Estimates from a network trained on simulations for materials that may not exist.

| Compound | Space group | Method | Remark | Result |
|---|---|---|---|---|
| amorphous Si69Ti19Al12 oxide | - | ML-r2SCAN with HSE06's shift | a learned potential made the glass; this method failed a lab check | estimated Tauc band gap 4.72 eV |
| hexagonal scandium magnesium germanide Sc5MgGe3 | P63/mcm | ML-DFT-r2SCAN | - | estimated VBM–CBM gap 0.00 eV |